Surrogate-model predictions

According to ML-r²SCAN+rVV10, P213 CoSi(100) on I4/mmm Cs2HgO2(110) (remark: this method failed a lab check: work of separation) has a work of separation of 1.11 J m⁻².
At the ML-r²SCAN+rVV10 level, CuSe2(010) on a trigonal SiO2(10-10) substrate (remark: this method failed a lab check: work of separation) shows a work of separation of 1.27 J m⁻².
At the ML-r²SCAN+rVV10 level, VH2(111) on a HfMo2(100) substrate shows a work of separation of 3.45 J m⁻².
According to ML-r²SCAN+rVV10, Ac(111) on a TaAs2(10-1) substrate has a work of separation of 2.45 J m⁻².
At the ML-r²SCAN+rVV10 level, LaSe(100) on a MnTe(0001) substrate (remark: this method failed a lab check: work of separation) shows a work of separation of 0.76 J m⁻².
According to ML-r²SCAN+rVV10, HfB12(100) on an YMg(110) substrate has a work of separation of 3.46 J m⁻².
According to ML-r²SCAN+rVV10, CuAu(101) on a LiTaO3(11−20) substrate (remark: this method failed a lab check: a work of adhesion's change between two substrates) has a work of separation of 1.12 J m⁻².
According to ML-r²SCAN+rVV10, Ta(110) on an AlB2-type YSi2(10-11) substrate has a work of separation of 3.71 J m⁻².
At the ML-r²SCAN+rVV10 level, Mo3Si(110) on a Nb3Se4(10-10) substrate shows a work of separation of 2.78 J m⁻².
According to ML-r²SCAN+rVV10, Nb(110) on an Y-terminated YB2(11−21) substrate (remark: this method has passed no lab check, and failed one on pairs that react) has a work of separation of 2.2 J m⁻².
According to ML-r²SCAN+rVV10, Na(110) on a LaGa2(0001) substrate has a work of separation of 1.37 J m⁻².
According to ML-r²SCAN+rVV10, CuAu3(111) on a VTc(111) substrate has a work of separation of 3.61 J m⁻².
At the ML-r²SCAN+rVV10 level, R-3m NaTmS2(10-14) on Fd-3m MgIn2S4(100) shows a work of separation of 0.57 J m⁻².
At the ML-r²SCAN+rVV10 level, Cmce Ga(111) on P42/mnm CoGa3(100) shows a work of separation of 2.01 J m⁻².
At the ML-r²SCAN+rVV10 level, P63/mmc Mg(0001) on Cmcm LaRh(001) shows a work of separation of 1.64 J m⁻².
According to ML-r²SCAN+rVV10, TaGe2(10-10) on a MgCN2(01-12) substrate (remark: this method failed a lab check: work of separation) has a work of separation of 1.22 J m⁻².